Machine-learning estimates for real and hypothetical materials (not calculations):

ML-r²SCAN run on cubic Ti (space group #225), (1 1 1)-oriented surface finished: adsorption energy of F by r2SCAN = -2.98 eV
an ML model of the study of adsorption in HSE06 (starting from r2SCAN's structures) run on tetragonal La2Ni2SnTe (space group #122), (1 0 2)-oriented surface finished: adsorption energy of OH by HSE06 = -1.69 eV
ML-RPBE run on orthorhombic ZrMo2P2 (space group #62), (0 0 1)-oriented surface finished: adsorption energy of H by RPBE = -0.79 eV
ML-RPBE run on ZrCuGa (space group Amm2), (100) surface finished: adsorption energy of S by RPBE = -2.41 eV
ML-RPBE run on orthorhombic TiSi (space group #62), (2 1 0)-oriented surface finished: adsorption energy of O by RPBE = -1.12 eV
ML-r²SCAN run on orthorhombic HfTa3Ga2 (space group #42), (0 0 1)-oriented surface finished: adsorption energy of CO by r2SCAN = -3.19 eV
ML-RPBE run on hexagonal NiSn (space group #191), (0001)-oriented surface finished: adsorption energy of N by RPBE = 0.22 eV
ML-r²SCAN run on cubic Ni3Pt (space group #221), (1 1 0)-oriented surface finished: adsorption energy of H by r2SCAN = -0.61 eV
ML-BEEF-vdW, on RPBE's structures run on rhombohedral Ta8Ir (space group #148), (10-10)-oriented surface finished: adsorption energy of H by BEEF-vdW = -0.93 eV
an ML model of the study of adsorption in HSE06+D4 (starting from r2SCAN's structures) run on tetragonal HfRhCu2 (space group #139), (1 1 2)-oriented surface finished: adsorption energy of H by HSE06+D4 = -0.82 eV
ML-r²SCAN run on monoclinic MgIn6Bi (space group #12), (1 1 -1)-oriented surface finished: adsorption energy of O by r2SCAN = -0.34 eV
ML-r²SCAN run on FeCo (space group Pm-3m), (110) surface finished: adsorption energy of NH3 by r2SCAN = -0.86 eV
ML-r²SCAN run on orthorhombic Ti5Ga2P2 (space group #64), (0 0 1)-oriented surface finished: adsorption energy of H by r2SCAN = -1.17 eV
ML-RPBE run on hexagonal ZrGa2 (space group #194), (0001)-oriented surface finished: adsorption energy of O by RPBE = -1.39 eV
ML-RPBE run on SiNb5C4 (space group C2/m), (110) surface finished: adsorption energy of OH by RPBE = -1.33 eV
an ML model of the study of adsorption in HSE06 (starting from r2SCAN's structures) run on monoclinic MgZnBeO3 (space group #4), (0 0 1)-oriented surface finished: adsorption energy of F by HSE06 = 1.23 eV
ML-RPBE run on Sc3AlO6 (space group Cmc21), (010) surface finished: adsorption energy of N by RPBE = 1.92 eV
an ML model of the study of adsorption in HSE06+D4 (starting from r2SCAN's structures) run on tetragonal PrZrS4 (space group #141), (1 0 0)-oriented surface finished: adsorption energy of N by HSE06+D4 = 1.50 eV
ML-RPBE run on orthorhombic CuAl2 (space group #58), (1 0 1)-oriented surface finished: adsorption energy of H by RPBE = -0.08 eV
ML-RPBE run on La6V2CoCu3Au8 (space group Immm), (011) surface finished: adsorption energy of OH by RPBE = -1.60 eV
ML-RPBE run on Heusler Cu2MnIn, (1 1 0)-oriented surface finished: adsorption energy of N by RPBE = 0.16 eV
ML-r²SCAN run on cubic TaW (space group #227), (1 1 0)-oriented surface finished: adsorption energy of CH3 by r2SCAN = -0.23 eV
ML-r²SCAN run on trigonal BaB2O4 (space group #162), (10-10)-oriented surface finished: adsorption energy of O by r2SCAN = 2.89 eV
ML-RPBE run on YLa4TaGa4 (space group P4/m), (100) surface finished: adsorption energy of H by RPBE = -0.77 eV
ML-RPBE run on AuZn2Sn (space group Cm), (131) surface finished: adsorption energy of S by RPBE = -0.49 eV
ML-RPBE run on tetragonal Ce2Mg6CoAg12 (space group #127), (2 0 1)-oriented surface finished: adsorption energy of O by RPBE = -1.77 eV
ML-RPBE run on cubic Co2NbRh (space group #225), (1 1 0)-oriented surface finished: adsorption energy of S by RPBE = -2.57 eV
ML-RPBE run on orthorhombic DyGaSn (space group #62), (1 0 1)-oriented surface finished: adsorption energy of O by RPBE = -1.69 eV
ML-RPBE run on monoclinic Pb3Bi24ThTe20Sn5O3 (space group #8), (1 0 0)-oriented surface finished: adsorption energy of OH by RPBE = 0.13 eV
ML-RPBE run on trigonal Pt3Bi4Te2 (space group #157), (10-13)-oriented surface finished: adsorption energy of COOH by RPBE = -0.06 eV
ML-r²SCAN run on Zr4CN3 (space group R-3m), (01-18) surface finished: adsorption energy of S by r2SCAN = -1.88 eV
ML-r²SCAN run on tetragonal Zr2VMo2 (space group #139), (0 0 1)-oriented surface finished: adsorption energy of H by r2SCAN = -0.80 eV